1. orthorhombic Fe1 N1 O4 (Pna21): ML-r²SCAN+U shear modulus 8.3 GPa
2. Ca3MoO7 (C2221): ML-r²SCAN+U hole mass 3.4 m_e
3. amorphous SiO2/HfO2 with an oxide layer of 50% Ca and 50% Sn: ML-r²SCAN (remark: a learned potential made the glass; this method failed a lab check; the HfO2 is largely crystalline) threshold shift -0.467 V
4. HgxCd1−xS (x = 0.375)–HgxZn1−xSe (x = 0.3125) heterointerface, pseudomorphic on InP(001): ML-HSE06 + SOC (remark: this method failed a lab check) hole barrier from the first layer into the second -0.48 eV
5. Nb5B6(010) deposited on BaAg5(11-21): ML-r²SCAN+rVV10 (remark: this method failed a lab check) work of separation 2.53 J/m²
6. trigonal Cr1 Cu4 Ge1 O16 P2 Ra2 (P-3m1): ML-r²SCAN hole mass 6.4 m_e
7. orthorhombic Bi1 Br4 Gd3 O4 (Amm2), O vacancy defect: ML-DD-RSH-CAM (remark: further charges may be stable) transition level above valence band (0/-1) 4.81 eV
8. rhombohedral Cd1 In1 P1 S1 (R3m), Li dopant on a Cd site: ML-DD-RSH-CAM (remark: further charges may be stable) transition level above valence band (0/-1) 0.19 eV
9. WIrSiB metallic glass (atomic ratio W:Ir:Si:B = 40:29:25:6): ML-r²SCAN (remark: a learned potential made the glass) formation energy -0.05 eV/atom
10. monoclinic copper tungsten sulfide (P2): ML-r²SCAN and r²SCAN+rVV10 electronic permittivity 6.39
11. Gd7O12 (R-3): ML-HSE estimated band gap 0.00 eV
12. As2CuSbO7 (Imma): ML-r²SCAN+U (remark: without LO-TO splitting) highest zone-center phonon frequency 836 cm-1
13. triclinic Fe1 Ga2 O4 (P1): ML-r²SCAN+U mean electron effective mass 0.31 m_e
14. Na3Li2Ge3N3O21 (R3), at 300 K: ML-r²SCAN isotopically pure lattice thermal conductivity 1.15 W/(m K)
15. WMoSe3S (P-421c): ML-r²SCAN+rVV10 (remark: without LO-TO splitting) highest zone-center phonon frequency 428 cm-1
16. ScB12(111) deposited on BaSrTi2O6(100) [perovskite (110)]: ML-r²SCAN+rVV10 (remark: this method failed a lab check) work of separation 2.23 J/m²
17. hexagonal Al2 Fe3 Ge1(10-11) surface (P63/mmc): ML-r²SCAN+rVV10 work function 4.29 eV
18. Hf0.7Si0.26Ti0.04O2 glass: ML-r²SCAN (remark: a learned potential made the glass) static dielectric constant 13.8
19. orthorhombic Ag1 Rb1 Te3 Zr1 (Pbca): ML-r²SCAN+rVV10 mean lattice thermal conductivity with one isotope of each element at 300 K by the Boltzmann equation in r2SCAN 0.75 W/(m K)
20. HfGe2/Si(110) interface: ML-r²SCAN interface energy 0.73 J/m²
21. IrTe2/monolayer MoTe2 junction: ML-r²SCAN+rVV10 with HSE06 band edges (remark: this method failed a lab check) electron barrier 0.87 eV
22. Ba3IrN3 (P63/m), (0001) surface: ML-RPBE adsorption energy of N by RPBE 0.42 eV
23. Rh (Fm-3m), dilute Zn solute: ML-r²SCAN heat of solution from its element -0.59 eV
24. monoclinic Mn4 Pd1 S8(111) surface (C2/m): ML-r²SCAN surface energy 0.43 J/m2
25. amorphous V65Mo35 oxide: ML-r²SCAN+rVV10 (remark: a learned potential made the glass) density 4.27 g/cm³
26. BaSi/BAs(110) interface: ML-r²SCAN interface energy -0.19 J/m²
27. Zn on amorphous HfO2 with 4.5 O/nm² between them: ML-r²SCAN (remark: a learned potential made the glass) unrelaxed work of separation 2.83 J/m²
28. amorphous Co73Si17Nb10: ML-r²SCAN (remark: a learned potential made the glass; the modulus is about 15% above a fully relaxed glass's) Young's modulus 172 GPa
29. Co(0001)/Hf-terminated SrHfO3(010) stack: ML-r²SCAN+rVV10 with HSE06 band edges electron barrier 2.58 eV
30. orthorhombic Cl3 P1 Y2 (Cmc21), Si dopant on a P site: an ML model of the study of a defect (r²SCAN, against HSE06's band edges) (remark: further charges may be stable) defect's formation energy in mid-gap, under the growth that favours it 1.39 eV
31. SrxCa1−xSnO3 (x = 0.5)–PbHfxGe1−xO3 (x = 0.5) heterointerface, pseudomorphic on SrTiO3(001): an ML model of a dielectric-dependent hybrid + SOC (remark: this method failed a lab check) hole barrier from the first layer into the second -1.53 eV
32. amorphous Si75Al21W4 oxide: ML-r²SCAN with HSE06's shift (remark: a learned potential made the glass; this method failed a lab check) estimated Tauc gap 5.54 eV